Properties predicted by machine learning for materials that may not exist (not calculations):

monoclinic HfZr4N4 (C2/m), (101) face | ML-r2SCAN | vacuum work function 2.74 eV